Values estimated by a neural network for known or invented materials (not calculations)

ML-r2SCAN+rVV10 run on amorphous C₀.₅₈Si₀.₄₂ (ρ = 2.694 g/cm³) (remark: a learned potential made the glass) finished: E = 274 GPa